La3ZnCrSe7 [R3m], at 300 K by ML-DFT-r2SCAN => percentage contribution of tunneling to thermal conductivity 16.8
monoclinic CaLaMnNbO6 [P21, no. 4] by ML-r2SCAN+U => asymptotic Curie temperature -21 K
tetragonal Ag3HgAsPd6 [P4/mmm, no. 123] by ML-DFT-r2SCAN => elastic modulus c44 51.4 GPa
trigonal BiTi2 [P-3m1, no. 164] by ML-r2SCAN+rVV10 => figure of merit ρ0λ 24.2 ×10⁻¹⁶ Ω m²